Estimates from a network trained on simulations for real and hypothetical materials

According to ML-r2SCAN meta-GGA, ErTi3Zn16Pd18 (P4/mmm) has a bulk modulus B of 153 GPa.
At the ML-r2SCAN meta-GGA level, Ca9Ag2Se3O19(001) (P21/c) (from the bulk band edges) shows an ionization energy of 4.09 eV.